## Bi3In3La2 (space group Pmmm, no. 47)
ML-r2SCAN+rVV10 results
bulk modulus B_0: 55 GPa

## amorphous Ge0.22Si0.21Te0.07S0.5
ML-r2SCAN+rVV10 results
remark: a learned potential made the glass
E_form: -0.39 eV atom⁻¹